Approximate values from a learned model for real and hypothetical materials:

## CuRhO2 in R-3m, carbon-on-oxygen substitution (CO), growth conditions giving the lowest defect formation energy
ML-r2SCAN with HSE06 band edges results
remark: further charges may be stable
formation energy with Fermi level in mid gap: 3.46 eV

## PCu3Ru2O6 in C2/m, (120) surface plane
ML-RPBE results
adsorption energy of S by RPBE: -0.55 eV

## amorphous 81ZrO2-19Y2O3 (mol%)
ML-r2SCAN+rVV10 results
remark: a learned potential made the glass
density: 5.42 g/cm³

## carbon (C) in P63/mmc, dilute-limit Sn incorporation
ML-r2SCAN+rVV10 results
heat of solution from its element: 7.28 eV